Estimated by a model fitted to DFT

With surrogate r²SCAN+rVV10, we obtain for Ca(001) on Na2O(111) (antifluorite structure) (remark: this method failed a lab check: a work of adhesion's change between two substrates) an interfacial cleavage energy of 0.42 J/m^2.
With surrogate r²SCAN+rVV10, we obtain for Pnma SrRuO3(010) on Fm-3m BaTe(100) (remark: this method failed a lab check: work of separation) a work of separation (WoS) of 0.99 J/m^2.
Calculations on SrSb₂O₆(112̄0) with a BaAl₂O₄(101̄0) overlayer with surrogate r²SCAN+rVV10 yield a work of separation (WoS) of 2.08 J/m^2.
Calculations on β-Co(100) with a TiTe₂(0001) overlayer with surrogate r²SCAN+rVV10 yield a work of separation (WoS) of 1.31 J/m^2.
With surrogate r²SCAN+rVV10, we obtain for R-3c TeO3(01-12) on P21 Te2O5(100) a work of separation (WoS) of 1.47 J/m^2.
With surrogate r²SCAN+rVV10, we obtain for Pb(001) on N-ended TaN(10−12) (tungsten carbide structure) (remark: this method has passed no lab check, and failed one on pairs that react) an interfacial cleavage energy of 0.89 J/m^2.
Calculations on AgCoO₂(0001) with a W₂C(010) overlayer with surrogate r²SCAN+rVV10 (remark: this method failed a lab check: work of separation) yield a work of separation (WoS) of 2.61 J/m^2.
With surrogate r²SCAN+rVV10, we obtain for Cu₃TaTe₄(110) with a LaYO₃(001) overlayer a work of separation (WoS) of 0.8 J/m^2.